Learned estimates of DFT results for possibly hypothetical materials (not first-principles results):

We ran ML-DFT-r2SCAN on Ac6In4Cu5Te7 [P3m1] and found that its bulk resistivity at room temperature is 89 μΩ·cm.
When HgBeSe2 [P-4m2] is calculated with ML-DFT-HSE06, the estimated band-gap energy is 1.49 eV.
When Ga3SbAs2 [P3m1] is calculated with ML-DFT-PBEsol, the bulk resistivity at room temperature is 31.1 μΩ·cm.
We ran ML-HSE06 + SOC on In0.375Al0.625As0.625P0.375/In0.375Al0.625As0.5P0.5 on GaAs(001) (remark: this method failed a lab check) and found that its valence-band offset (In0.375Al0.625As0.625P0.375 minus In0.375Al0.625As0.5P0.5) is 0.09 eV.
When the (100) surface of KPdH9C2O10 [C2] is calculated with ML-r2SCAN+U, the specific surface energy is 0.24 J m-2.
We ran ML-r2SCAN+rVV10 on the (10-12) Hf5Sb3S surface [P63/mcm] and found that its specific surface energy is 1.29 J m-2.
When Be4Pb2BPN8 [P1] is calculated with ML-DFT-r2SCAN, the modulus of elasticity in shear is 122 GPa.
We ran ML-DFT-r2SCAN on La in dilute solid solution in body-centered cubic Tc and found that its solution energy relative to the elemental solute is 2.79 eV.
We ran ML-r2SCAN+rVV10 on amorphous Si71C29 at 2.352 g/cm³ (remark: a learned potential made the glass) and found that its formation energy per atom (E_form) is 0.30 eV/atom.
When In0.25Al0.5625Ga0.1875As/GaP1−xSbx (x = 0.75) grown on GaAs(001) is calculated with ML-HSE06 + SOC (remark: this method failed a lab check), the conduction-band offset (GaP0.25Sb0.75 minus In0.25Al0.5625Ga0.1875As) is -0.04 eV.
When BaPd2Al [Pmmn] is calculated with ML-DFT-r2SCAN, the modulus of elasticity in shear is 19.7 GPa.
When the V_C defect in Sr3C3Te [P-6m2] is calculated with ML-DFT-HSE06 (remark: further charges may be stable), the transition level ε(+1/0) measured from the VBM is 0.86 eV.
We ran ML-DFT-r2SCAN on crystalline Cu on amorphous HfSiO4 (remark: a learned potential made the glass) and found that its unrelaxed work of separation is 0.44 J m-2.
When the neutral V_Al defect in Fe2AgAl [I4mm] (Al-rich growth conditions) is calculated with ML-DFT-r2SCAN, the formation energy is 2.04 eV.
We ran ML-r2SCAN with HSE06's shift on amorphous N75Bi25 oxide (remark: a learned potential made the glass; this method failed a lab check) and found that its estimated E_Tauc is 4.10 eV.
We ran ML-DFT-HSE06 on the V_O defect in ZrOSe [P4/nmm] (remark: further charges may be stable) and found that its transition level ε(+1/0) measured from the VBM is 1.13 eV.
When As on S's site in SrS3 [P-421m] is calculated with ML-DFT-HSE06 (remark: further charges may be stable), the transition level ε(+1/0) measured from the VBM is 0.55 eV.
We ran ML-DFT-r2SCAN on Cu3InPo4 [I-42m] and found that its plasma frequency is 3.64 eV.
We ran ML-DFT-PBEsol on Ti4FeSi [P4/mcc] and found that its bulk resistivity at room temperature is 136 μΩ·cm.
When AgSbTeS [Cc] is calculated with ML-r2SCAN and r2SCAN+rVV10, the low-frequency dielectric constant is 29.0.
When Ag3In on amorphous Al2O3 is calculated with ML-DFT-r2SCAN (remark: a learned potential made the glass), the unrelaxed work of separation is 0.52 J m-2.
When glassy Si0.35C0.37H0.28 (mass density 2.325 g cm⁻³) is calculated with ML-DFT-r2SCAN (remark: a learned potential made the glass), the static dielectric constant is 8.1.
We ran ML-DFT-r2SCAN on SrMg2P2 [P-3m1] and found that its low-frequency dielectric constant is 12.7.
We ran ML-DFT-r2SCAN on Ba2NiNb2O8 [C2/m] and found that its modulus of elasticity in shear is 40.0 GPa.